| compound | space group | case | theory | remark | result |
|---|---|---|---|---|---|
| LaxY1−xScO3 (x = 0.5)/KTaO3 heterojunction grown on PrScO3(001) | - | - | an ML model of a dielectric-dependent hybrid + SOC | this method failed a lab check | electron barrier from the first layer into the second -2.52 eV |
| SiO2 with a crystalline V3Nb metal gate | - | - | ML-r²SCAN | a learned potential made the glass | unrelaxed work of separation 2.87 J/m² |
| MgCdTeSe | R3m, No. 160 | nitrogen at the tellurium position, at the defect's most favorable μ limit | ML-r2SCAN+rVV10 with HSE06 band edges | further charges may be stable | formation energy with Fermi level in mid gap 1.98 eV |
| Y2SeS2 | R-3m, No. 166 | neutral yttrium monovacancy, in the yttrium-rich limit | ML-r2SCAN+rVV10 | - | formation energy 9.07 eV |
| BaLa4MgTi2O12 | P422, No. 89 | - | ML-r2SCANh | - | static dielectric constant 38.6 |
| (105) Sc6Co5 surface | Immm, No. 71 | - | ML-r²SCAN | - | adsorption energy of H by r2SCAN -1.13 eV |
| Ni3CdTe4 | P-43m, No. 215 | - | ML-r²SCAN | without LO-TO splitting | highest zone-center phonon frequency 212 cm⁻¹ |
| Zn6As13 | R-3, No. 148 | - | ML-r²SCAN | - | plasma frequency 2.07 eV |
| non-crystalline 75.7HfO2–10.2Sc2O3–11.3ZrO2–2.8Na2O (mol%) | - | - | ML-r2SCAN+rVV10 | a learned potential made the glass | density 7.96 g/cm³ |
| Ag2BeGeTe4 | I-4 | - | ML-r2SCAN+rVV10 | - | hole mass 0.40 m_e |
| β-Al0.5Ga1.5O3/β-Al1.25In0.25Ga0.5O3 on β-AlGaO3(−201) | - | - | an ML model of a dielectric-dependent hybrid + SOC | this method failed a lab check | electron barrier from the first layer into the second 0.39 eV |
| non-crystalline Si0.35Hf0.34La0.31O1.632N0.142 | - | - | ML-r²SCAN | a learned potential made the glass | static dielectric constant 15.4 |
| (112) V5O2 surface | C2/c, No. 15 | - | ML-r²SCAN | - | work function 4.11 eV |
| Si1−xGex (x = 0.25)/Si heterojunction grown on Ge(110) | - | - | ML-HSE06 + SOC | this method failed a lab check | hole barrier from the first layer into the second 0.13 eV |
| non-crystalline 78.1HfO2–17.7SiO2–4.2Sc2O3 (mol%) | - | - | ML-r2SCAN+rVV10 | a learned potential made the glass | Young's modulus 133 GPa |
| Ru(0001)–lithium metasilicate-type Li2SiO3(100) interface | - | - | ML-r2SCAN+rVV10 | this method failed a lab check | work of separation 0.61 J/m² |
| monolayer GeS on AuAl2(111) | - | - | ML-r2SCAN+rVV10 with HSE06 band edges | this method failed a lab check | electron barrier 0.96 eV |
| (010) CuAs2O6 surface | P21/c, No. 14 | from the bulk band edges | ML-r²SCAN | - | ionization potential 8.56 eV |
| Ti5Fe3Cu4Sb3P4 | Cmcm, No. 63 | - | ML-PBEsol + SOC | - | resistivity at 300 K 100 μΩ cm |
| cubic BP(110) grown on α-W(110) | - | - | ML-r2SCAN+rVV10 | this method failed a lab check | work of separation 4.11 J/m² |
| (101) ThSnO4 surface | Pc, No. 7 | - | ML-r²SCAN | - | surface energy 1.27 J/m² |
| LaNiGe3 | Cmmm | neutral Ni vacancy, Ni-rich | ML-r²SCAN | - | formation energy 1.31 eV |
| Mn4ON3 | Pm-3m, No. 221 | - | ML-r²SCAN | - | mean linear thermal expansion at 300 K 10.1 ppm/K |
| KBSe2O8 | P4/ncc, No. 130 | - | ML-r²SCAN | - | static dielectric constant 5.72 |